Estimates for ideal, clean interfaces

compound & functional & remark & interfacial work of separation [J/m2] \\
\hline
HoTl (110)/cubic LaAlO$_3$ (110) & ML-estimated r²SCAN+rVV10 & this method failed a lab check: work of separation & 2.07 \\
LaMg (100)/AlSb (100) & ML-estimated r²SCAN+rVV10 & this method failed a lab check: work of separation & 2.26 \\